# Predictions of a model fitted to DFT for real and hypothetical materials

ML-r²SCAN+rVV10 gives ScNbO4 (P2/c) an electron effective mass of 2.18 m_e.

ML-r²SCAN predicts that MnNb2O6 (C2/c) has an electron effective mass of 4.0 m_e.

ML-r²SCAN gives Cu<sub>5</sub>AlO<sub>4</sub> (P-3m1) an electron effective mass of 0.88 m_e.

ML-HSE06 with spin-orbit coupling where it matters, over all directions gives Ba<sub>4</sub>Ca<sub>2</sub>Ge<sub>3</sub>Te<sub>15</sub> (Cm) an electron effective mass of 0.37 m_e.

ML-r²SCAN+U gives Gd<sub>2</sub>W<sub>2</sub>O<sub>9</sub> (P2<sub>1</sub>/c) an electron effective mass of 4.6 m_e.

ML-r²SCAN+rVV10 gives F<sub>2</sub>H<sub>12</sub>CuN<sub>8</sub>O<sub>8</sub> (C2/c) an electron effective mass of 25.9 m_e.

ML-r²SCAN+rVV10 predicts that CaAcAgTeSe<sub>2</sub> (Cmcm) has an electron effective mass of 0.77 m_e.

ML-r²SCAN+rVV10 predicts that SrInF<sub>5</sub> (C2/c) has an electron effective mass of 0.63 m_e.

ML-r²SCAN predicts that Sr11Li6Zn6P26 (P-3m1) has an electron effective mass of 0.52 m_e.

ML-r²SCAN gives Cs<sub>2</sub>Al<sub>2</sub>Ge<sub>3</sub>TeO<sub>13</sub> (Fdd2) an electron effective mass of 0.51 m_e.

ML-r²SCAN+rVV10 gives Cs<sub>3</sub>Pb<sub>2</sub>Cl<sub>7</sub> (I-4) an electron effective mass of 0.52 m_e.

ML-r²SCAN predicts that NiCa<sub>2</sub>Ac<sub>6</sub>O<sub>12</sub> (P-6) has an electron effective mass of 1.43 m_e.